| formula | space group | theory | remark | result |
|---|---|---|---|---|
| SrNi2Sn2O7 | I4/mmm | ML-r2SCAN+U | - | formation energy -1.91 eV per atom |
| amorphous Ti0.8Nb0.2O2.1/GaN insulator-semiconductor interface | - | ML-r2SCAN with hybrid band edges | a learned potential made the glass; this method failed a lab check | electron barrier 0.65 eV |
| Si20.1B13.2Al3.3O60.2N3.2 glass | - | ML-r2SCAN+rVV10 | a learned potential made the glass | density 2.13 g/cm³ |
| Ag4Sc4Al | I4/mmm | ML-r²SCAN | - | formation energy -0.23 eV per atom |
| RbP3 | P1 | ML-HSE | - | predicted band gap 2.35 eV |
| Ta-Si-Al-O glass (cation ratio Ta:Si:Al = 71:17:12) | - | ML-r²SCAN | a learned potential made the glass | formation energy -2.93 eV/atom |
| ZnC3 | R-3m | ML-r²SCAN | - | resistivity at 300 K 11.2 μΩ cm |
| (211) KAu2Bi3 surface | P-42_1m | ML-r2SCAN+rVV10 | - | surface energy 0.47 J/m² |
| Cd2FeWSe6 | P1 | ML-r2SCAN+U+rVV10, with HSE06's ε∞ | - | static dielectric constant 12.8 |
| (0001) Dy4Se3 surface | R-3m | ML-RPBE | - | adsorption energy of O by RPBE -3.46 eV |
| (110) Y8Zr5Ni6Ag3Ru4 surface | P4/m | ML-r²SCAN | - | work function 3.24 eV |
| (310) SrZn2Br6 surface | Pn-3m | ML-r²SCAN | - | ionization potential 7.00 eV |